| compound | symmetry | functional | transverse sound velocity [km/s] |
|---|---|---|---|
| Hf3FePd3As4 | Pm | ML-r2SCAN meta-GGA | 2.31 |
| LaAg8Al4 | I4/mmm | ML-r2SCAN meta-GGA | 2.00 |
| Ag4BaRh3O12 | Im-3m | ML-r2SCAN meta-GGA | 2.84 |
| Sr2AlSi2 | P4/mbm | ML-r2SCAN meta-GGA | 3.38 |